Rough figures, taken from calculations and perturbed at random

When a complex of hafnium on the aluminum site and a missing aluminum atom in α-Al2O3 is calculated with approximate HSE06 (remark: the host may rearrange around v_Al(+1); v_Al can rearrange into a lower defect), the energy lowering upon pairing, Hf_Al(+1) + v_Al(+1) → Hf_Al–v_Al(+2) is 0.05 eV.